Surrogate-model predictions

rhombohedral perovskite lanthanum aluminium oxide, (Mn_{Al}–O_{i}) defect complex
functional: ML-predicted HSE
remark: shallow levels aren't counted
donor level (0/+1) above Ev: 1.71 eV

monoclinic hafnium(IV) oxide [P21/c], (Ag_{Hf}–C_{i}) defect complex
functional: ML-estimated HSE
pairing energy (EF at the CBM, > 0 is attractive): -1.01 eV

ordered Hf0.5Zr0.5O2 [Pc], (Mg_{Hf}–V_{Hf}) defect complex, chemically ordered alloy
functional: ML-HSE
pairing energy (neutral defects, > 0 is attractive): 1.62 eV

4H-carborundum, (Ag_{Si}–O_{C}) defect complex
functional: estimated HSE
pairing energy (Ag_{Si}^{-2} + O_{C}^{+2} -> (Ag_{Si}-O_{C})^{0}, > 0 is attractive): 3.67 eV

anatase titanium(IV) oxide [I41/amd], (Nb_{Ti}–Cu_{i}) defect complex
functional: surrogate HSE
remark: shallow levels aren't counted
triple donor level (+2/+3) above Ev: 1.92 eV

alpha-quartz silicon(IV) oxide [P3221], (Ga_{Si}–H_{i}) defect complex
functional: surrogate HSE
remark: shallow levels aren't counted
transition level (-2/0) above Ev: 6.44 eV

monoclinic ZrO2 [P21/c], Ag on Zr's site next to Ca on Zr's site
functional: surrogate HSE
pairing energy (Ag_{Zr}^{-3} + Ca_{Zr}^{-2} -> (Ag_{Zr}-Ca_{Zr})^{-5}, > 0 is attractive): -0.86 eV

zinc-blende cadmium(II) telluride, (Si_{Cd}–Ti_{Cd}) defect complex
functional: estimated HSE
remark: shallow levels aren't counted
triple donor level (+2/+3) below Ec: 1.18 eV

monoclinic gallium sesquioxide, (Be_{Ga}–P_{Ga}) defect complex
functional: surrogate HSE
pairing energy (Be_{Ga}^{0} + P_{Ga}^{+2} -> (Be_{Ga}-P_{Ga})^{+2}, > 0 is attractive): 0.26 eV

wurtzite GaN [P63mc], Hf on Ga's site next to interstitial Ga
functional: ML-HSE
pairing energy (Hf_{Ga}^{+1} + Ga_{i}^{+1} -> (Hf_{Ga}-Ga_{i})^{+2}, > 0 is attractive): -0.09 eV

diamond cubic Si [Fd-3m], Bi on Si's site next to Pd on Si's site
functional: estimated HSE
pairing energy (Bi_{Si}^{+1} + Pd_{Si}^{-1} -> (Bi_{Si}-Pd_{Si})^{0}, > 0 is attractive): 0.57 eV

h-boron nitride [P63/mmc], (Be_{B}–Se_{N}) defect complex
functional: ML-estimated HSE
pairing energy (neutral defects, > 0 is attractive): 5.99 eV

c-diindium trioxide, (Fe_{In}–S_{O}) defect complex
functional: estimated HSE
remark: shallow levels aren't counted
acceptor level (-1/0) above Ev: 2.31 eV

alpha-aluminum(III) oxide [R-3c], (P_{O}–O_{i}) defect complex
functional: surrogate HSE
remark: shallow levels aren't counted
transition level (-3/-1) above Ev: 5.21 eV

C [Fd-3m], S on C's site next to Se on C's site
functional: surrogate HSE
pairing energy (EF at the CBM, > 0 is attractive): 3.16 eV

zinc-blende InP [F-43m], N on P's site next to interstitial Cr
functional: ML-estimated HSE
pairing energy (N_{P}^{0} + Cr_{i}^{+1} -> (N_{P}-Cr_{i})^{+1}, > 0 is attractive): 0.26 eV

molybdenite (moly disulfide) [P63/mmc], (Ga_{Mo}–K_{i}) defect complex
functional: surrogate HSE
pairing energy (Ga_{Mo}^{-1} + K_{i}^{+1} -> (Ga_{Mo}-K_{i})^{0}, > 0 is attractive): 0.64 eV

tin(IV) oxide [P42/mnm], diffusion of interstitial C, rutile, q = 0
functional: ML-predicted r²SCAN
migration barrier: 1.69 eV

zincite (zinc monoxide), (Cu_{i}–Fe_{i}) defect complex
functional: ML-predicted HSE
pairing energy (Cu_{i}^{+1} + Fe_{i}^{+1} -> (Cu_{i}-Fe_{i})^{+2}, > 0 is attractive): -0.19 eV

hexagonal lanthanum sesquioxide, (C_{O}–N_{i}) defect complex
functional: surrogate HSE
remark: shallow levels aren't counted
acceptor level (-1/0) above Ev: 3.47 eV

beta-Si3N4 [P63/m], Hf on Si's site next to Zr on Si's site
functional: ML-HSE
pairing energy (EF at midgap, > 0 is attractive): 0.03 eV

zinc-blende GaAs [F-43m], F on As's site next to Mg on Ga's site
functional: estimated HSE
pairing energy (F_{As}^{0} + Mg_{Ga}^{-1} -> (F_{As}-Mg_{Ga})^{-1}, > 0 is attractive): 1.15 eV

rutile germanium(IV) oxide [P42/mnm], (Mg_{Ge}–Zr_{Ge}) defect complex
functional: surrogate HSE
pairing energy (EF at midgap, > 0 is attractive): 0.15 eV

indium gallium zinc oxide [P2/m], (V_{In}–Fe_{i}) defect complex, chemically ordered alloy
functional: estimated HSE
pairing energy (V_{In}^{0} + Fe_{i}^{+3} -> (V_{In}-Fe_{i})^{+3}, > 0 is attractive): 3.63 eV